Compound; Symmetry; Theory; Imaginary part of the interband dielectric function at 1 eV
Se7InBi2As2; P-3m1, #164; ML-r2SCAN; 5.23
Y5MnAl8; I-4, #82; ML-r2SCAN; 37.6
La2Hf; I4/mmm, #139; ML-r2SCAN; 52.3
PuPt2P2; I4/mmm, #139; ML-r2SCAN; 32.5
InRu6P4; P-6m2; ML-r2SCAN; 34.4
Al6Ir5Cu; Immm; ML-r2SCAN; 37.7
La3BiZn3; Imm2, #44; ML-r2SCAN; 32.0
ZrNiAg2; I-4m2, #119; ML-r2SCAN; 25.5
PdIrSi2; P1, #1; ML-r2SCAN; 15.9
Sc3Ir2Sn; P4/mmm, #123; ML-r2SCAN; 39.1
Pd5ZrZn6; Amm2, #38; ML-r2SCAN; 39.7
MgHf2Ti; P4/mmm, #123; ML-r2SCAN; 39.3
LaAgPt2Zn2; P-3m1, #164; ML-r2SCAN; 38.5
Ag9ZnGa2; P4/mmm, #123; ML-r2SCAN; 27.7
PtY2Si6; C2/m, #12; ML-r2SCAN; 24.7
Ba4Cr2In9Pd3; P-31m, #162; ML-r2SCAN; 34.2
La2Ir3AlGe4; P-4m2, #115; ML-r2SCAN; 30.2
AgMnF5; P-1, #2; ML-r²SCAN+U; 1.65
CaPt12; I4/mmm, #139; ML-r2SCAN; 55.6
Sr2Ag3Bi4Ge; P-4m2; ML-r2SCAN; 20.0
Zr6CrRh5; Immm, #71; ML-r2SCAN; 35.7
Pd7Zn3B2; Cmmm, #65; ML-r2SCAN; 37.0
SrHf3S6; C2/m, #12; ML-r²SCAN+rVV10; 0.57
ZrScTa12Ru10; I4/mmm, #139; ML-r2SCAN; 39.0
Sc4Al3GaSi4Pt4; C2/m; ML-r2SCAN; 23.8
YCoCu3PdPt2; Cm, #8; ML-r2SCAN; 42.8
La3RhPt2; P4/mmm, #123; ML-r2SCAN; 13.1
Ta5Rh2; C2/c, #15; ML-r2SCAN; 55.5
Y2Ir3Sb5; Ibam, #72; ML-r2SCAN; 23.3
HfSrBiSb; P-6m2, #187; ML-r²SCAN+rVV10; 15.1
La2YMnN; P4/mmm; ML-r2SCAN; 28.3
Sr2La2Cd8Sn4Pt3; Pm, #6; ML-r2SCAN; 24.9